Estimated by a model fitted to DFT

tetragonal ZnGa2Te4(001) on α-CdP2(100) | ML-r²SCAN+rVV10 | ideal work of separation 0.76 J/m^2
cubic Co2MnSi(110) on tetragonal CuGaSe2(110) | ML-r²SCAN+rVV10 (remark: this method failed a lab check: work of separation) | ideal work of separation 1.75 J/m^2
hexagonal Nb3S4(10-10) on cubic TiRu(110) | ML-r²SCAN+rVV10 | ideal work of separation 2.39 J/m^2
C2/c Cu6Sn5(001) on I4/mmm NbPd3(101) | ML-r²SCAN+rVV10 | ideal work of separation 3.29 J/m^2
cubic RuS2(100) on tetragonal AgAuF4(100) | ML-r²SCAN+rVV10 | ideal work of separation 0.92 J/m^2
orthorhombic HfSi2(021) on orthorhombic Cr3C2(001) | ML-r²SCAN+rVV10 | ideal work of separation 3.82 J/m^2
hexagonal Cr2AlC(0001) on rhombohedral Tl2O(0001) | ML-r²SCAN+rVV10 (remark: this method failed a lab check: work of separation) | ideal work of separation 1.84 J/m^2
hexagonal HfB2(0001) on perovskite LaRhO3(100) | ML-r²SCAN+rVV10 (remark: this method failed a lab check: work of separation) | ideal work of separation 6.11 J/m^2